These calculated values have been blurred a little, so none is exact.

Note on hexagonal YSi2(10-11) on a tetragonal CuGaSe2(110) substrate (remark: this method failed a lab check: a barrier's change between two metals on one substrate): p-type Schottky barrier with approximate r²SCAN+rVV10 with HSE06 band edges is about 1.6 eV.
For a system consisting of CdS(0001) with a CaSi overlayer (remark: this method failed a lab check: a barrier's change between two contacts on one III–V crystal; this method failed a lab check: a barrier's change between two nitrides or other such compounds on Si or Ge), the approximate r²SCAN with HSE06 band edges p-type Schottky barrier is about 2.07 eV.
The predicted p-type Schottky barrier for hexagonal ZrB2(0001) on a hexagonal WS2(0001) substrate (remark: this method failed a lab check: a barrier's change between two metals on one substrate), using approximate r²SCAN+rVV10 with HSE06 band edges, is about 1.46 eV.
Modelling 4H-SiC(0001) with a HfGa3 overlayer (remark: this method failed its lab check) with approximate r²SCAN with HSE06 band edges, one finds that the p-type Schottky barrier is about 1.7 eV.
Next is amorphous Mg0.7Tb0.3O1.15 on GaN (remark: a learned potential made the glass; 4f levels left out), where approximate r²SCAN with hybrid band edges puts the valence band discontinuity (barrier for holes from GaN into Mg0.7Tb0.3O1.15) at about 0.65 eV.
Turning to cubic Ba3SnO(110) on a monoclinic Lu2SiO5(20-1) substrate (remark: this method failed a lab check: a barrier's change between two metals on one substrate), the approximate r²SCAN+rVV10 with HSE06 band edges p-type Schottky barrier amounts to 5.02 eV.
Method: approximate r²SCAN with HSE06 band edges; property: p-type Schottky barrier; structure: CaSi on Si(110), with segregated B (remark: this method failed its lab check); value: about 0.87 eV.
When AlGaN2(000-1) with an IrTe2 overlayer (remark: this method failed its lab check) is treated with approximate r²SCAN with HSE06 band edges, the p-type Schottky barrier is about 0.7 eV.
The value we adopt for the approximate r²SCAN with HSE06 band edges p-type Schottky barrier of GaSb(001) with an Au3Cu overlayer (remark: this method failed its lab check) is 0.92 eV.
Entry for BeTe(001) with a RuAl overlayer (remark: this method failed a lab check: a barrier's change between two contacts on one III–V crystal; this method failed a lab check: a barrier's change between two nitrides or other such compounds on Si or Ge): approximate r²SCAN with HSE06 band edges p-type Schottky barrier = about 0.6 eV.
Within the approximate r²SCAN with hybrid band edges approximation, the valence band discontinuity (barrier for holes from GaN into Mg0.7Tb0.3O1.15) for amorphous Mg0.7Tb0.3O1.15 on GaN (remark: a learned potential made the glass; 4f levels left out) takes the value about 1.22 eV.
At the approximate r²SCAN+rVV10 with HSE06 band edges level, the p-type Schottky barrier for hexagonal Ta3AlC2(0001) on a cubic ZnSe(111)A substrate (remark: this method failed a lab check: a barrier's change between two metals on one substrate) is 1.67 eV.
Using approximate r²SCAN with hybrid band edges, we find that the valence band discontinuity (barrier for holes from GaN into PrScO3) for amorphous PrScO3 on GaN (remark: a learned potential made the glass; 4f levels left out) is about 0.56 eV.
The entry for cubic PrH2(110) on an orthorhombic Sr2Sn(100) substrate (remark: this method failed a lab check: a barrier's change between two metals on one substrate; 4f levels left out) records the approximate r²SCAN+rVV10 with HSE06 band edges p-type Schottky barrier as -0.19 eV.
